Machine-learning estimates, not calculations

According to ML-r2SCAN+rVV10, Fd-3m ScNi2(110) on P-4m2 AlInAs2(112) [zincblende (110)] (remark: this method failed a lab check: work of separation) has a work of separation of 2.68 J/m².

At the ML-r2SCAN+rVV10 level, CoAl(110) on NiSi2(110) (fluorite structure) (remark: this method has passed no lab check, and failed one on pairs that react) shows a work of separation of 3.55 J/m².